| formula | space group | case | theory | remark | result |
|---|---|---|---|---|---|
| Sn | I4_1/amd, tetragonal | isolated Y impurity | ML-r2SCAN meta-GGA | - | heat of solution from its element -1.2 eV |
| CaTaO2N | I4/mcm, tetragonal | (111) face | ML-r2SCAN meta-GGA | - | ionization potential 5.4 eV |
| La3Si64Sb3PdRh3 | P-1, triclinic | Sb/La site exchange, charge: 0 | ML-r2SCAN meta-GGA | - | energy to exchange two nearby atoms 2.0 eV |
| Sr-Pd-In-Bi compound Sr2Pd4In3Bi | P-4m2, tetragonal | (116) face | ML-r2SCAN meta-GGA | - | work function 3.7 eV |
| TlPb2SbO4 | Pmn2_1, orthorhombic | - | ML-HSE06 hybrid DFT | - | predicted band gap 2.5 eV |
| AlAsSb (Sb content 56.25%)/GaAsSb (Sb content 50%) heterojunction on a (110) In0.375Al0.625As substrate | - | - | ML-HSE06+SOC | this method failed a lab check | electron barrier from the first layer into the second -0.1 eV |
| Ba2RuGa3Ge4 | P-4m2 | - | ML-r2SCAN meta-GGA | - | formation energy -0.4 eV per atom |
| silver zinc fluoride (AgZnF6) | P-1, triclinic | (101) face, from the bulk band edges | ML-r2SCAN meta-GGA | - | ionization potential 9.0 eV |
| SrNiIO6 | P312, trigonal | - | ML-HSE06 hybrid DFT | - | electronic permittivity 3.9 |
| SnSr/a-Al2O3 interface | - | - | ML-r2SCAN meta-GGA | a learned potential made the glass | unrelaxed work of separation 1.6 J/m² |
| LiAlSiAs2 | R3m, rhombohedral | - | ML-r2SCAN meta-GGA | without LO-TO splitting | highest zone-center phonon frequency 466 cm⁻¹ |
| Mg3PdPt2 | Pmmm | - | ML-r2SCAN meta-GGA | - | shear modulus 53 GPa |
| CdGa2GeN4 | I-42m | (102) surface | ML-r2SCAN meta-GGA | - | ionization potential 5.5 eV |
| Pb3TeO6 | C2/m, monoclinic | (20-1) face, from the bulk band edges | ML-HSE06 hybrid DFT | - | ionization potential 5.7 eV |
| CdCuNiMo2Pt | R-3m, rhombohedral | - | ML-r2SCAN meta-GGA | - | predicted band gap 0.0 eV |
| tetragonal CoSn2 (100) grown on hexagonal Cr2AlC (0001) | - | - | ML-r²SCAN+rVV10 | this method failed a lab check | work of separation 3.3 J/m² |